Surrogate-model predictions

| crystal | space group | case | functional | remark | result |
|---|---|---|---|---|---|
| beta-Si3N4 | P63/m | Mg-on-Si substitution as a nearest neighbour of La occupying one Si site | estimated HSE06 | shallow levels aren't counted | ε(+1/0) above the valence band maximum 0.55 eV |
| diamond (C) | - | Ga on C's site next to Sn on C's site | estimated HSE06 | - | neutral-state association energy 0.13 eV |
| β-Ga2O3 | - | phosphorus atom occupying a gallium site next to a strontium atom occupying a gallium site | ML-HSE06 | shallow levels aren't counted | thermodynamic charge transition level (+2/+1) from the valence band 0.39 eV |
| monoclinic ZrO2 | P21/c | Ge on the Zr sublattice immediately neighbouring a single P atom replacing Zr | estimated HSE06 | shallow levels aren't counted | location of ε(-1/-3) above the valence band edge 4.46 eV |
| wurtzite ZnO | - | nearest-neighbor pair of an extra, interstitial nickel atom and an extra, interstitial carbon atom | ML-estimated HSE06 | - | binding energy of the complex formed via C_i(+1) + Ni_i(+1) → C_i–Ni_i(+2) 0.05 eV |
| rutile SnO2 | P42/mnm | Al on Sn's site next to Ge on Sn's site | estimated HSE06 | shallow levels aren't counted | thermodynamic 0/-1 level above the valence band 0.97 eV |
| α-quartz SiO2 | - | nearest-neighbor pair of zinc replacing a silicon atom and substitutional tellurium on the oxygen sublattice | ML-HSE06 | shallow levels aren't counted | (+3/+2) level measured from the valence band maximum 0.56 eV |
| 2H-AlN | - | P_N-Na_i pair | ML-HSE06 | - | energy released by the reaction P_N(0) + Na_i(-1) → P_N–Na_i(-1) 0.61 eV |